# Machine-learning estimates for real and hypothetical materials (not simulated directly)

compound & space group & functional & electron-phonon resistivity at 300 K [μΩ·cm] \\
\hline
PrNiZnCr3 & P-6m2 & ML-r²SCAN & 75 \\
LaSbSe & P4/nmm, tetragonal & ML-PBEsol + spin-orbit coupling & 28.5 \\
Y$_{2}$Cu$_{2}$Sn & Cmmm, orthorhombic & ML-r²SCAN & 35.9 \\
La$_{6}$AlSe$_{5}$ & C2/m, monoclinic & ML-r²SCAN & 31.1 \\
Sc$_{3}$GaAl$_{3}$ & Imm2, orthorhombic & ML-GGA-PBEsol & 34.6 \\
Mg6Pb16Rh7 & Pm & ML-r²SCAN & 82 \\
Sr$_{28}$MgH$_{51}$ & P$\bar{6}$2m, hexagonal & ML-r²SCAN & 58 \\
BaPd$_{2}$ & Fd$\bar{3}$m, cubic & ML-r²SCAN & 29.9 \\
La$_{5}$TaNb$_{2}$Ga$_{2}$As$_{2}$ & Pm, monoclinic & ML-PBEsol + spin-orbit coupling & 155 \\
Y3Tl5 & Cmcm & ML-r²SCAN & 52 \\
BaNi$_{2}$Si & Pmmn, orthorhombic & ML-r²SCAN & 17.5 \\
KCa$_{2}$Ni$_{3}$H$_{9}$ & P$\bar{3}$m1, trigonal & ML-GGA-PBEsol & 4.24 \\
MgHfPtB$_{6}$ & Pmc2$_{1}$, orthorhombic & ML-r²SCAN & 32.2 \\
CaScPd & R32, rhombohedral & ML-r²SCAN & 72 \\
Zr$_{2}$VZn & P4/mmm, tetragonal & ML-r²SCAN & 82 \\
Rh5AgIn6 & Pmmm & ML-r²SCAN & 12.6 \\
Sc$_{7}$GaS$_{5}$ & Cmcm, orthorhombic & ML-r²SCAN & 87 \\
Y$_{2}$Cd$_{2}$RhAu$_{4}$ & P3, trigonal & ML-PBEsol + spin-orbit coupling & 37.5 \\
SrBi$_{2}$ & P$\bar{3}$m1, trigonal & ML-GGA-PBEsol & 79 \\
Ni$_{2}$Pd$_{3}$ & Pm, monoclinic & ML-GGA-PBEsol & 5.1 \\
BaY$_{3}$ & P422, tetragonal & ML-r²SCAN & 147 \\
Nb$_{2}$Pd$_{8}$Ga & P4mm, tetragonal & ML-r²SCAN & 30.4 \\
Sc4As3Se & Cmmm & ML-r²SCAN & 16.7 \\
Hf4C3N & Pm-3m & ML-PBEsol + spin-orbit coupling & 13.0 \\
Zn2AgS3 & Cmcm & ML-r²SCAN & 65 \\
BaMg$_{6}$Cu$_{6}$Sn$_{11}$B$_{2}$ & P4mm, tetragonal & ML-r²SCAN & 20.1 \\
Li2Pd & Fm-3m & ML-r²SCAN & 10.7 \\
Ca$_{2}$InN & P6$_{3}$/mmc, hexagonal & ML-r²SCAN & 79 \\
Y$_{3}$Zn$_{9}$Pd$_{6}$Au$_{4}$ & Pm, monoclinic & ML-r²SCAN & 29.3 \\
ZrPt3 & Pm-3m & ML-PBEsol + spin-orbit coupling & 12.6 \\
Sr$_{2}$La$_{3}$Ag$_{14}$Sn$_{2}$As$_{3}$ & Pmc2$_{1}$, orthorhombic & ML-r²SCAN & 61 \\
YCo$_{2}$Ga$_{9}$ & P6/mmm, hexagonal & ML-r²SCAN & 41.4 \\